Surrogate-model predictions

compound, theory, remark, result
MgF2(101)–Cr(110) interface, ML-predicted r2SCAN+rVV10, this method failed a lab check: a work of adhesion's change between two substrates, work of interfacial separation per unit area 0.7 J m-2
film of NbPd3(001) (I4/mmm) on CaGa2As2(10-14) (R-3m), ML-predicted r2SCAN+rVV10, this method failed a lab check: work of separation, interface separation energy 2.2 J m-2
film of SnO2(110) (P42/mnm) on GeS2(001) (P21/c), ML-predicted r2SCAN+rVV10, -, interface separation energy 0.2 J m-2
film of LuIr2(100) (Fd-3m) on LaOCl(001) (P4/nmm), ML-predicted r2SCAN+rVV10, this method failed a lab check: work of separation, interface separation energy 0.7 J m-2
film of MgF2(110) (P42/mnm) on PtO2(010) (Pnnm), ML-predicted r2SCAN+rVV10, -, interface separation energy 0.5 J m-2
film of C(0001) (P63/mmc) on ThNi2(10-10) (P6/mmm), ML-predicted r2SCAN+rVV10, -, interface separation energy 1.1 J m-2
film of TaN(10-10) (P-6m2) on Mo(110) (Im-3m), ML-predicted r2SCAN+rVV10, -, interface separation energy 3.6 J m-2
film of ScNi2(111) (Fd-3m) on Hf3Al3C5(0001) (P63/mmc), ML-predicted r2SCAN+rVV10, -, interface separation energy 3.7 J m-2
film of MgCu2(100) (Fd-3m) on CaGeN2(001) (I-42d), ML-predicted r2SCAN+rVV10, this method failed a lab check: work of separation, interface separation energy 1.9 J m-2
P63cm YInO3(10-10) on Pnnm RuAs2(101), ML-predicted r2SCAN+rVV10, -, interface separation energy 1.5 J m-2
film of BaPd(010) (Cmcm) on MnAl(001) (P4/mmm), ML-predicted r2SCAN+rVV10, -, interface separation energy 1.7 J m-2
film of Sm(0001) (P63/mmc) on K2PdCl6(111) (Fm-3m), ML-predicted r2SCAN+rVV10, this method failed a lab check: work of separation, interface separation energy 2.6 J m-2
film of PaIr3(100) (Pm-3m) on NbSi2(0001) (P6222), ML-predicted r2SCAN+rVV10, -, interface separation energy 5.1 J m-2
R-3m Sr2NI(10-14) on P4mm PbTiO3(210), ML-predicted r2SCAN+rVV10, -, interface separation energy 2.2 J m-2
film of Lu2Ti2O7(110) (Fd-3m) on ZrO2(110) (Pca21), ML-predicted r2SCAN+rVV10, -, interface separation energy 2.1 J m-2
film of Ba2TiO4(10-1) (P21/c) on YCrO3(100) (Pnma), ML-predicted r2SCAN+rVV10, -, interface separation energy 1.8 J m-2
film of Ti5Se4(100) (I4/m) on TbMg(111) (Pm-3m), ML-predicted r2SCAN+rVV10, -, interface separation energy 1.7 J m-2
film of Sc2Se3(001) (Fddd) on GaSb(110) (F-43m), ML-predicted r2SCAN+rVV10, -, interface separation energy 0.3 J m-2
film of PtSb(10-10) (P63/mmc) on Rh(111) (Fm-3m), ML-predicted r2SCAN+rVV10, -, interface separation energy 2.5 J m-2
film of Ge(110) (Fd-3m) on AgCl(100) (Fm-3m), ML-predicted r2SCAN+rVV10, -, interface separation energy 0.8 J m-2
film of HoTe(100) (Fm-3m) on MgH2(110) (P42/mnm), ML-predicted r2SCAN+rVV10, this method failed a lab check: work of separation, interface separation energy 0.8 J m-2
R-3m PtCoO2(0001) on F-43m CuI(110), ML-predicted r2SCAN+rVV10, this method failed a lab check: work of separation, interface separation energy 2.2 J m-2
MoO3(100)–TiN(001) interface, ML-predicted r2SCAN+rVV10, this method failed a lab check: a work of adhesion's change between two substrates, work of interfacial separation per unit area 1.5 J m-2
film of V3S(110) (I-42m) on IrO2(110) (P42/mnm), ML-predicted r2SCAN+rVV10, -, interface separation energy 4.1 J m-2
Pm-3m HfRu(100) on P63/mmc Cd(10-11), ML-predicted r2SCAN+rVV10, -, interface separation energy 3.2 J m-2
film of SrNb4O6(001) (P4/mmm) on MgBe2N2(10-11) (P-3m1), ML-predicted r2SCAN+rVV10, this method failed a lab check: work of separation, interface separation energy 1.1 J m-2
film of As2Se3(010) (P21/c) on SrZrO3(110) (Pm-3m), ML-predicted r2SCAN+rVV10, -, interface separation energy 0.6 J m-2
film of Pt(100) (Fm-3m) on CrB(111) (Cmcm), ML-predicted r2SCAN+rVV10, -, interface separation energy 4.7 J m-2
film of KLaS2(0001) (R-3m) on Cs2PbCl6(110) (Fm-3m), ML-predicted r2SCAN+rVV10, -, interface separation energy 0.4 J m-2
film of In(101) (I4/mmm) on Tm2O2S(0001) (P-3m1), ML-predicted r2SCAN+rVV10, this method failed a lab check: work of separation, interface separation energy 0.9 J m-2
I41/a HfGeO4(001) on I-42m Cu2ZnGeS4(001), ML-predicted r2SCAN+rVV10, -, interface separation energy 0.4 J m-2
film of LaPt2(111) (Fd-3m) on TlBr(110) (Pm-3m), ML-predicted r2SCAN+rVV10, this method failed a lab check: work of separation, interface separation energy 1.2 J m-2